Learned estimates of DFT results for materials that may not exist (not first-principles results):

We ran ML-r2SCAN+rVV10 with HSE06 band edges on P-6m2 InSe(0001) on Pnma LaFeO3(110) and found that its barrier height for holes going from InSe to LaFeO3 is 0.5 eV.